Output of a DFT surrogate for possibly hypothetical materials (not simulated directly).

| formula | space group | theory | shear-wave speed c<sub>s</sub> [km/s] |
|---|---|---|---|
| cubic TiCu<sub>2</sub>Zn | Fm-3m, cubic | ML-r²SCAN | 2.78 |
| orthorhombic Mg<sub>6</sub>AuSn<sub>2</sub> | Immm, orthorhombic | ML-r²SCAN | 2.09 |
| Rb4TeSI12 | P-1 | ML-r²SCAN+rVV10 | 1.081 |
| monoclinic BaSr<sub>16</sub>Ca<sub>7</sub>AcLa<sub>7</sub>Se<sub>32</sub> | C2/m, monoclinic | ML-r²SCAN+rVV10 | 2.56 |
| tetragonal Hf<sub>5</sub>Co<sub>4</sub>Ru | P4/mmm, tetragonal | ML-r²SCAN | 2.63 |
| monoclinic CsSbP<sub>2</sub>O<sub>7</sub> | C2, monoclinic | ML-r²SCAN | 2.22 |
| HfTaAlMoC2N2 | P31m | ML-r²SCAN | 4.05 |
| triclinic C<sub>12</sub>H<sub>34</sub>Tm<sub>2</sub>N<sub>2</sub>O<sub>26</sub>P<sub>4</sub> | P-1, triclinic | ML-r²SCAN+rVV10 | 2.50 |
| hexagonal RaH<sub>2</sub> | P6<sub>3</sub>/mmc, hexagonal | ML-r²SCAN | 1.75 |
| Rb2ZnB6O11 | C2/c, monoclinic | ML-r²SCAN | 2.28 |
| orthorhombic Sm<sub>3</sub>Mn<sub>4</sub>Sn<sub>4</sub> | Immm, orthorhombic | ML-r²SCAN | 2.48 |
| monoclinic Na<sub>2</sub>V<sub>2</sub>PdN<sub>4</sub>O<sub>11</sub> | C2/c, monoclinic | ML-r²SCAN+rVV10 | 2.28 |
| TlC6N2H4SCl | Ima2 | ML-r²SCAN+rVV10 | 1.42 |
| tetragonal Hf<sub>4</sub>MnGa<sub>3</sub> | I4/mmm, tetragonal | ML-r²SCAN | 2.07 |
| tetragonal CrMn<sub>2</sub>Pd | P4/mmm, tetragonal | ML-r²SCAN | 2.83 |
| Cu2Al2SeO3 | P-1 | ML-r²SCAN | 3.14 |